Zn2NiGePt (space group C2/m, monoclinic) by ML-r2SCAN meta-GGA => small-sphere absorption in water over the 400–700 nm range 16.0 μm²/μm³
ordered SrGe0.5Si0.5 (space group Amm2, orthorhombic) by ML-r2SCAN meta-GGA => small-sphere absorption in water over the 400–700 nm range 9.6 μm²/μm³
ScHfRu2 (space group P4/mmm, tetragonal) by ML-r2SCAN meta-GGA => small-sphere absorption in water over the 400–700 nm range 11.8 μm²/μm³
Ba3Al3Ir2Pt10Au3 (space group I4/mmm) by ML-r2SCAN meta-GGA => small-sphere absorption in water over the 400–700 nm range 16.0 μm²/μm³
La8Si23IrRh8 (space group P2/c) by ML-r2SCAN meta-GGA => small-sphere absorption in water over the 400–700 nm range 13.2 μm²/μm³
Hf3SnAs3Se (space group C2/m) by ML-r2SCAN+rVV10 => small-sphere absorption in water over the 400–700 nm range 12.4 μm²/μm³
LiY2Zn3Ni2Sn4Ir (space group C2/m, monoclinic) by ML-r2SCAN meta-GGA => small-sphere absorption in water over the 400–700 nm range 14.2 μm²/μm³
TaCu5Zn4 (space group P4/mmm, tetragonal) by ML-r2SCAN meta-GGA => small-sphere absorption in water over the 400–700 nm range 24.0 μm²/μm³